formula; symmetry; case; functional; surface energy σ [J m⁻²]
Ba2Mg2P4Ti (001); P42/mcm; -; ML-DFT-r2SCAN; 0.56
CrOS6Y4 (101); Pmn21; -; ML-r2SCAN+rVV10; 0.96
Co9Lu2Tm (11-26); R-3m; -; ML-DFT-r2SCAN; 1.99
InPtAl2; Cmcm; (170) surface; ML-DFT-r2SCAN; 1.06
Ca3Hf (0001); P63/mmc; -; ML-DFT-r2SCAN; 0.60
Hg3KTe6 (0001); P-3m1; -; ML-r2SCAN+rVV10; 0.22
BaO6Sc4 (001); Cmcm; -; ML-DFT-r2SCAN; 0.95
zinc oxide (210); Fm-3m; -; ML-r2SCAN+U; 1.24
O72TeW5Y36 (10-1); P-1; -; ML-DFT-r2SCAN; 1.17
PdIn2; Fm-3m; (111) surface; ML-DFT-r2SCAN; 0.80
NpNi3B2; P6/mmm; (11-21) surface; ML-DFT-r2SCAN; 1.94
Mg2NiRu (110); P4/mmm; -; ML-DFT-r2SCAN; 1.50
LiBi3O4Cl2; Amm2; (110) surface; ML-r2SCAN+rVV10; 0.67
Co4NaSb2Ti2 (001); I4/mmm; -; ML-DFT-r2SCAN; 0.29
Sr2Si; Pnma; (001) surface; ML-DFT-r2SCAN; 0.62
BMn3Nb (001); Cmcm; -; ML-r2SCAN+rVV10; 2.72